# Estimates from a network trained on simulations for possibly hypothetical materials

IrSb₃(110) deposited on BaBiO₃(010), lattice match 3 was studied in ML-r2SCAN+rVV10 with HSE06 band edges, where its VBO (IrSb₃ relative to BaBiO₃) equals 0.6 eV. Within ML-r2SCAN+rVV10 with HSE06 band edges, Ar(110) deposited on ZrOS(100) is found to have a VBO (Ar relative to ZrOS) of -5.4 eV. TlCl(110) deposited on InP(110) was studied in ML-r2SCAN+rVV10 with HSE06 band edges, where its VBO (TlCl relative to InP) equals -1.4 eV. TiS₂(0001) deposited on Sb₂TeSe₂(0001) was studied in ML-r2SCAN+rVV10 with HSE06 band edges, where its VBO (TiS₂ relative to Sb₂TeSe₂) equals -0.2 eV. Cm AlGa3N4(010) [wurtzite (11-20)] on P-4m2 Si3Ge(110) [diamond structure (100)], fit 2 was studied in ML-r2SCAN+rVV10 with HSE06 band edges, where its VBO (AlGa₃N₄ relative to Si₃Ge) equals -2.0 eV. Ca₂ZnN₂(001) deposited on PbS(100) was studied in ML-r2SCAN+rVV10 with HSE06 band edges, where its VBO (Ca₂ZnN₂ relative to PbS) equals 0.1 eV. Within ML-r2SCAN+rVV10 with HSE06 band edges, cubic ZnS(110) deposited on Ta₃N₅(001), lattice match 2 is found to have a VBO (ZnS relative to Ta₃N₅) of -0.2 eV. ZnAl₂Se₄(001) deposited on LiRhO₂(101̄4) was studied in ML-r2SCAN+rVV10 with HSE06 band edges, where its VBO (ZnAl₂Se₄ relative to LiRhO₂) equals 0.3 eV. NbO₂(100) deposited on PbS(100) was studied in ML-r2SCAN+rVV10 with HSE06 band edges, where its VBO (NbO₂ relative to PbS) equals -0.3 eV. Cu₂HgGeS₄(103) deposited on CuGaSe₂(103) was studied in ML-r2SCAN+rVV10 with HSE06 band edges, where its VBO (Cu₂HgGeS₄ relative to CuGaSe₂) equals -0.2 eV. Within ML-r2SCAN+rVV10 with HSE06 band edges, F-43m AlP(110) on P-3m1 BaMg2Sb2(0001) is found to have a VBO (AlP relative to BaMg₂Sb₂) of -0.9 eV. LaSeF(101̄4) deposited on PdP₂O₆(010) was studied in ML-r2SCAN+rVV10 with HSE06 band edges, where its VBO (LaSeF relative to PdP₂O₆) equals 1.9 eV.